Surrogate-model predictions

crystal; space group; system; functional; remark; result
monoclinic zirconium(IV) oxide; -; defect pair of a Sc substitutional on Zr and Cl in an interstitial position; surrogate HSE06; -; binding energy (positive if they attract) (Sc_Zr(0) + Cl_i(+1) → Sc_Zr–Cl_i(+1)) 0.9 eV
ordered Hf0.5Zr0.5O2; Pc, No. 7; defect pair of a W substitutional on Hf and a Zr-site vacancy, ordered alloy phase; surrogate HSE06; -; binding energy (positive if they attract) (W_Hf(-4) + v_Zr(-4) → W_Hf–v_Zr(-8)) -1.33 eV
GaN (gallium mononitride); -; defect pair of a Se substitutional on N and H in an interstitial position; ML-estimated HSE06; -; binding energy (positive if they attract) (Se_N(+1) + H_i(+1) → Se_N–H_i(+2)) -0.51 eV
rutile SnO2; P42/mnm; Sc on Sn's site next to interstitial F; ML-estimated HSE06; shallow levels aren't counted; transition level above valence band (+1/0) 0.36 eV
α-quartz silicon(IV) oxide; -; C_i migration, charge state -2; ML-predicted r²SCAN; -; migration barrier 2.06 eV
beta-trisilicon tetranitride; -; defect pair of a Ca substitutional on Si and O in an interstitial position; estimated HSE06; shallow levels aren't counted; transition level below conduction band (-2/-4) 2.21 eV
θ-aluminum(III) oxide; -; Ta_i migration, charge state +2; ML-estimated r²SCAN; -; migration barrier 1.48 eV
zinc-blende ZnS; -; interstitial vanadium diffusion, charge state +1; surrogate r²SCAN; -; migration barrier 1.01 eV
C (carbon); Fd-3m, No. 227; defect pair of a substitutional B dopant and H in an interstitial position; ML-estimated HSE06; shallow levels aren't counted; transition level above valence band (-1/-2) 5.05 eV
hexagonal germanium(IV) oxide; -; defect pair of a Hf substitutional on Ge and a Ti substitutional on Ge; estimated HSE06; -; binding energy (positive if they attract) (between neutral defects) 0.05 eV
CdTe (cadmium(II) telluride); -; defect pair of a F substitutional on Te and a Ga substitutional on Cd; ML-estimated HSE06; -; binding energy (positive if they attract) (between neutral defects) 0.73 eV
antiferrodistortive strontium titanium trioxide; -; defect pair of an As substitutional on O and a Nb substitutional on Sr; ML-estimated HSE06; shallow levels aren't counted; transition level above valence band (+8/+6) 1.21 eV
Ge (germanium); -; Ta_i migration, charge state +1; ML-estimated HSE06; -; migration barrier 1.62 eV
MgO (magnesium monoxide); -; defect pair of a Be substitutional on Mg and a Ti substitutional on Mg; estimated HSE06; -; binding energy (positive if they attract) (Be_Mg(0) + Ti_Mg(+1) → Be_Mg–Ti_Mg(+1)) 0.28 eV
cubic BAs; F-43m; As on B's site next to Hf on B's site; estimated HSE06; -; binding energy (positive if they attract) (As_B(+1) + Hf_B(+1) → As_B–Hf_B(+2)) -0.32 eV
Si (elemental silicon); -; defect pair of a substitutional Ag dopant and a substitutional Ge dopant; estimated HSE06; shallow levels aren't counted; transition level above valence band (+1/0) 0.19 eV
AlN (aluminium nitride); -; defect pair of an As substitutional on N and a native N interstitial; ML-predicted HSE06; -; binding energy (positive if they attract) (Fermi level at the valence band's top) 0.75 eV
ZrSiO4; I41/amd; Cd on Si's site next to Sn on Zr's site; ML-predicted HSE06; -; binding energy (positive if they attract) (Cd_Si(0) + Sn_Zr(0) → Cd_Si–Sn_Zr(0)) 0.39 eV
2H-MoS2; P63/mmc; W on Mo's site next to interstitial Cr; ML-predicted HSE06; -; binding energy (positive if they attract) (W_Mo(0) + Cr_i(+2) → W_Mo–Cr_i(+2)) 0.01 eV
ZnTe (zinc telluride); -; defect pair of a P substitutional on Te and a Zr substitutional on Zn; estimated HSE06; shallow levels aren't counted; transition level below conduction band (+1/-1) 0.62 eV
HfO2 (hafnium(IV) oxide); Pca21, No. 29; defect pair of an Al substitutional on Hf and a Nb substitutional on Hf; ML-predicted HSE06; -; binding energy (positive if they attract) (Fermi level at mid-gap) 0.41 eV
4H-carborundum; P63mc, No. 186; defect pair of a Ga substitutional on C and a P substitutional on Si; surrogate HSE06; shallow levels aren't counted; transition level above valence band (+1/0) 0.72 eV
GaAs (gallium monoarsenide); -; defect pair of a Cd substitutional on Ga and a Mg substitutional on Ga; ML-HSE06; -; binding energy (positive if they attract) (Cd_Ga(-1) + Mg_Ga(-1) + h⁺ → Cd_Ga–Mg_Ga(-1)) -0.02 eV
HfSiO4 (hafnium(IV) silicate); I41/amd, No. 141; defect pair of a Ge substitutional on Si and N in an interstitial position; surrogate HSE06; -; binding energy (positive if they attract) (between neutral defects) 0.08 eV
InGaZnO4 (indium gallium zinc oxide); P2/m, No. 10; defect pair of a Lu substitutional on Ga and a Te substitutional on O, ordered alloy phase; estimated HSE06; shallow levels aren't counted; transition level above valence band (+1/0) 1.31 eV
anatase titanium(IV) oxide; I41/amd, No. 141; defect pair of a Ga substitutional on Ti and a Ni substitutional on Ti; ML-HSE06; -; binding energy (positive if they attract) (between neutral defects) 0.44 eV
cubic Y2O3; Ia-3; interstitial Be next to interstitial Ni; ML-estimated HSE06; shallow levels aren't counted; transition level above valence band (0/-1) 5.34 eV
bulk 2H-tungsten(IV) sulfide; -; Sb_i migration, charge state 0; surrogate r²SCAN; -; migration barrier 0.99 eV
c-boron nitride; -; defect pair of an O substitutional on N and a Zr substitutional on B; ML-estimated HSE06; -; binding energy (positive if they attract) (between neutral defects) 2.98 eV
InP (indium monophosphide); -; defect pair of a Sc substitutional on In and Cr in an interstitial position; ML-HSE06; shallow levels aren't counted; transition level above valence band (+2/+1) 0.43 eV
fluorite calcium difluoride; -; defect pair of a K substitutional on Ca and Co in an interstitial position; ML-estimated HSE06; -; binding energy (positive if they attract) (Fermi level at mid-gap) 0.72 eV
AlAs (aluminium arsenide); -; P_i migration, charge state +1; estimated r²SCAN; -; migration barrier 0.96 eV